ML-DFT (r2SCAN) predicts that Cr8RhLa2 (P4/mmm) has a density of states at the Fermi level of 0.6 per eV per atom.
ML-DFT (r2SCAN) gives Mn6Ca2B6O16F7 (Pna21) a m_e* along c of 8 m_0.
ML-r2SCAN+U predicts that Nb2CrPt3(PO4)6 (R3) has an electron effective mass m_n* (density of states) of 11 m_0.
ML-DFT (r2SCAN) predicts that SnNi5 (Cmmm) has a cohesive energy per atom with spin-orbit coupling (SOC) of 4.3 eV/atom.
ML-r2SCAN + spin-orbit coupling gives Co4Mg14Y4O25 (P-1) an E_g (r2SCAN+SOC) of 1.4 eV.
ML-r2SCAN with HSE06 band edges gives interstitial H in Ba2Y2S5 (Pmc21) (in the growth that favours it most) (remark: further charges may be stable) a defect formation energy ΔH_D,q (q = -1, E_F = E_V) of 3.3 eV.
ML-DFT (r2SCAN) gives HfRuSi3 (Cmmm) an absolute DOS spin polarization at E_F of 2 %.
ML-DFT (r2SCAN) predicts that La2NiRh3Si4 (P-4m2) has a 633 nm reflectance of 51 %.
ML-DFT (r2SCAN) gives YHfEr2As4 (P2/m) a wavelength of the dip in R(λ) of 604 nm.
ML-r2SCAN+U gives Ag2MnAs2O8 (P-1) an average sound speed v_avg of 2.2 km/s.
ML-r2SCAN+rVV10 predicts that melt-quenched amorphous La–Ga–W–Si–O (23.66 at.% La, 7.76 at.% Ga, 4.81 at.% W, 0.74 at.% Si and 63.03 at.% O) (remark: a learned potential made the glass) has a mean nearest-neighbour bond distance of 2.32 Å.
ML-DFT (r2SCAN) gives ZrNiZnSn (Pmmm) an absorptive part ε_2 of the complex permittivity for 633 nm light of 17.
ML-DFT (r2SCAN) predicts that RhSc2 (I4/mcm) has a density of states at the Fermi level of 1.0 per eV per atom.
ML-DFT (r2SCAN) predicts that Mg2NiMn3Si4 (P-4m2) has a C_abs/V of a small sphere in water (400–700 nm) of 15 μm²/μm³.
ML-DFT (r2SCAN) predicts that Li11AgF12 (P1) has a CB1–CB2 separation of 3.2 eV.
ML-r2SCAN+U predicts that Dy2FeS2O14Te2 (P-1) (temp. 300 K) has a κ_L of 1.5 W/m·K.
ML-r2SCAN, against HSE06's band edges predicts that Sn replacing Se (Sn(Se)) in AlZnPSe (R3m) has a deepest defect level measured from the nearest band edge of 1.3 eV.
ML-r2SCAN+U predicts that MoTl3F6 (C2/m) has a m_e* along c of 0.5 m_0.
ML-r2SCAN+rVV10 gives WOBr2 (Pca21) a cohesive energy of 4.7 eV/atom.
ML-r2SCAN+rVV10 predicts that B(11-20) [R-3m]/AlInP2(100) [P-4m2] [zincblende (110)] has a shortest distance across the interface of 1.9 Å.
ML-hybrid DFT (HSE06) gives an O vacancy defect (Vac(O)) in RhY3O6 (R-3) (remark: further charges may be stable) a (+/0) defect level below the bottom of the conduction band of 2.5 eV.
ML-DFT (r2SCAN) predicts that ordered Mg0.5Zn0.5Te (Pmc21) has a dimensionless Fröhlich coupling strength for electrons of 0.4.
ML-DFT (r2SCAN) predicts that Rh2LaGe2 (C2/c) has a density of states at the Fermi level of 0.48 per eV per atom.
ML-r2SCAN+rVV10 gives As8S3 (R-3m) an average sound speed v_avg of 2.5 km/s.